Surrogate-model predictions

{"formula": "Pnma MoO3(100) on R-3m Bi2Te2Se(0001)", "xc": "ML-r2SCAN+rVV10", "work of separation per unit area [J/m^2]": 0.3}
{"formula": "Pm-3m NdZn(111) on P63/mmc Sr(0001)", "xc": "ML-r2SCAN+rVV10", "work of separation per unit area [J/m^2]": 1.4}
{"formula": "hexagonal Mg(0001)/rhombohedral InSe(0001)", "xc": "ML-r2SCAN+rVV10", "remark": "this method failed a lab check: work of separation", "work of separation per unit area [J/m^2]": 0.3}
{"formula": "TiSi(110)/Ir(111) interface", "xc": "ML-r2SCAN+rVV10", "remark": "this method has passed no lab check, and failed one on pairs that react", "interface separation energy [J/m^2]": 4.3}
{"formula": "tetragonal VNi₃(101)/cubic YP(100)", "xc": "ML-r2SCAN+rVV10", "work of separation per unit area [J/m^2]": 2.9}
{"formula": "monoclinic ZrTe₃(001)/body-centered cubic Ta(110)", "xc": "ML-r2SCAN+rVV10", "work of separation per unit area [J/m^2]": 1.9}
{"formula": "Fm-3m Cu(100) on Fdd2 Y3Ge5(011)", "xc": "ML-r2SCAN+rVV10", "work of separation per unit area [J/m^2]": 2.4}
{"formula": "P-3m1 Ta2C(01-11) on P63/mmc Be(0001)", "xc": "ML-r2SCAN+rVV10", "work of separation per unit area [J/m^2]": 3.4}
{"formula": "Cu3Au-type HfIr₃(111)/rhombohedral B₁₃C₂(0001)", "xc": "ML-r2SCAN+rVV10", "work of separation per unit area [J/m^2]": 5.9}
{"formula": "W₂C(111)/Mg(0001) interface", "xc": "ML-r2SCAN+rVV10", "remark": "this method has passed no lab check, and failed one on pairs that react", "interface separation energy [J/m^2]": 2.5}
{"formula": "Pnma CaH2(001) on Pn-3m Cu2O(111)", "xc": "ML-r2SCAN+rVV10", "work of separation per unit area [J/m^2]": 1.3}
{"formula": "body-centered cubic Ta(111)/B2 TmTl(111)", "xc": "ML-r2SCAN+rVV10", "work of separation per unit area [J/m^2]": 2.9}
{"formula": "orthorhombic NaAlF₄(010)/bixbyite Lu₂O₃(110)", "xc": "ML-r2SCAN+rVV10", "work of separation per unit area [J/m^2]": 1.3}
{"formula": "cubic Fe(110)/orthorhombic Ni₃B(010)", "xc": "ML-r2SCAN+rVV10", "work of separation per unit area [J/m^2]": 4.7}
{"formula": "trigonal SiO₂(10-10)/tetragonal LuPO₄(100)", "xc": "ML-r2SCAN+rVV10", "work of separation per unit area [J/m^2]": 1.6}
{"formula": "monoclinic Nb₂Se₃(10-1)/orthorhombic NiGe(001)", "xc": "ML-r2SCAN+rVV10", "work of separation per unit area [J/m^2]": 0.9}